Surrogate-model predictions

Fe(111) [Im-3m]/VN(100) [Fm-3m] stack | estimated r2SCAN+rVV10 | interfacial work of separation: 3.2 J/m²